ML-r2SCAN with HSE06 band edges gives C49-TiSi2 on H-terminated diamond(110) (remark: this method failed a lab check) an n-type SBH of 4.89 eV.

ML-DFT (r2SCAN) predicts that an InNi gate electrode on a-ZrO2, with 4.5 O/nm² at the interface (remark: a learned potential made the glass; this method failed a lab check) has an EWF of 4.68 eV.